{"compound": "AlMn3BiBaO7", "space_group": "P31c, no. 159", "method": "ML-r²SCAN+U", "estimated band gap [eV]": 2.03}
{"compound": "C2/m CuAl(001) on I4/mmm TiAl3(112)", "method": "ML-r²SCAN+rVV10", "remark": "this method failed a lab check", "work of separation [J/m²]": 2.89}
{"compound": "B3Ga5O12", "space_group": "Ia-3d, no. 230", "system": "boron-site zinc", "method": "an ML model of the study of a defect (r²SCAN, against HSE06's band edges, with one trapped carrier's self-interaction removed)", "remark": "further charges may be stable", "defect's formation energy in mid-gap, under the growth that favours it [eV]": 1.63}
{"compound": "junction between Y0.5Bi0.5Al0.5Lu0.5O3 and AgNbO3 (substrate: KTaO3(001))", "method": "an ML model of a dielectric-dependent hybrid + SOC", "remark": "this method failed a lab check", "electron barrier from the first layer into the second [eV]": -2.03}
{"compound": "NdTaO4", "space_group": "P2", "system": "C on O's site", "method": "ML-r²SCAN with HSE06 band edges", "remark": "further charges may be stable; 4f levels left out", "transition level above valence band (+1/0) [eV]": 3.10}
{"compound": "Mn2Pt2NiIrAl2", "space_group": "P-4m2", "method": "ML-r2SCAN", "shear modulus [GPa]": 63}
{"compound": "WFe8V6Sr3O30", "space_group": "I41/amd, no. 141", "method": "ML-r²SCAN+U", "bulk modulus [GPa]": 144}
{"compound": "non-crystalline Hf-Zr-Si-O (cation ratio Hf:Zr:Si = 57:31:12)", "method": "ML-r²SCAN+rVV10", "remark": "a learned potential made the glass", "density [g/cm³]": 7.40}
{"compound": "NdMg2In9", "space_group": "P4/mmm", "system": "neutral Mg vacancy, Mg-rich", "method": "ML-r2SCAN", "formation energy [eV]": 0.32}
{"compound": "Zn4BeS5", "space_group": "I-4m2", "method": "ML-r2SCAN", "electronic permittivity": 5.37}
{"compound": "junction between PbSn0.25Zr0.75O3 and PbZrO3 (substrate: Ba0.5Sr0.5ZrO3(001))", "method": "an ML model of a dielectric-dependent hybrid + SOC", "remark": "this method failed a lab check", "hole barrier from the first layer into the second [eV]": -0.10}
{"compound": "InSb(110)/Ba2ZnO3(001) heterojunction", "method": "ML-r²SCAN+rVV10 with HSE06 band edges", "valence offset (film less substrate) [eV]": 2.40}